These calculated values have been blurred a little, so none is exact

compound, system, method, trap level E_t − E_v (−/2−) [eV]
m-hafnium dioxide, nitrogen–tantalum defect pair (N_{O}–Ta_{Hf}), approximate HSE06, 5.62